Estimated by a model fitted to DFT

CdTe (space group F-43m), Pd_i^+1, zinc-blende by ML-estimated HSE06 → migration enthalpy 0.36 eV
Al2O3 (space group C2/m), C_Al with a neighbouring V_Al carrying total charge -2, θ-phase by estimated r2SCAN → kinetic barrier to long-range diffusion 3.44 eV
4H-SiC (space group P63mc), Te atom occupying a C site next to a C vacancy by ML-predicted HSE06 → neutral-state association energy 3.15 eV
polar orthorhombic HfO2, single Mo atom replacing Hf adjacent to In occupying one Hf site by ML-HSE06 (remark: shallow levels aren't counted) → location of ε(-4/-5) above the valence band edge 5.66 eV
β-Si3N4, extra O atom between lattice sites and the Fe interstitial side by side by ML-HSE06 → reaction energy gain for Fe_i(0) + O_i(-2) → Fe_i–O_i(-2) 0.71 eV
bixbyite In2O3, vacancy on the O sublattice and As substituting for O on neighbouring sites by ML-estimated HSE06 → Fermi-level-dependent binding energy at mid-gap -0.33 eV
hexagonal GaN, nearest-neighbor pair of I replacing a N atom and Ge substituting for Ga by estimated HSE06 → equilibrium binding energy at the valence band's top -1.18 eV
hexagonal BN, Fe atom occupying a B site beside a C_N substitution by ML-HSE06 → binding energy of the complex formed via C_N(0) + Fe_B(+1) → C_N–Fe_B(+1) 1 eV
zinc-blende SiGe (space group F-43m), nearest-neighbor pair of the silicon vacancy and tin replacing a germanium atom, an ordered alloy by estimated HSE06 → binding energy in the neutral charge state 0.78 eV
WSe2, diffusing Cu interstitials, q = +1, bulk 2H by ML-estimated r2SCAN → hopping barrier for long-range diffusion 0.54 eV
silicon, complex of substitutional silver on the silicon sublattice and carbon at a silicon site by ML-estimated HSE06 → binding energy with pair and constituents neutral 0.77 eV
zinc-blende InP (space group F-43m), substitutional Sn on the In site and Ta substituting for In side by side by ML-predicted HSE06 → binding energy for all-neutral constituents 0.05 eV
cubic diamond (C), Bi occupying one C site and B substituting for C side by side by ML-HSE06 → binding energy (positive if they attract) (B_C(-1) + Bi_C(0) → B_C–Bi_C(-1)) 0.24 eV
rutile SnO2, 1NN complex of N at a site normally held by O with substitutional Si on the Sn site by ML-estimated HSE06 (remark: shallow levels aren't counted) → 0/-1 ionization level above the VBM 2.73 eV
wurtzite AlN, Mg occupying one Al site as a nearest neighbour of C occupying one Al site by ML-HSE06 → binding energy (positive if they attract) (Fermi level at the conduction band's bottom) -0.96 eV
β-Ga2O3, substitutional Lu on the Ga site directly beside one N atom in place of a host O atom by ML-predicted HSE06 → binding energy (positive if they attract) (Lu_Ga(0) + N_O(+2) → Lu_Ga–N_O(+2)) -0.37 eV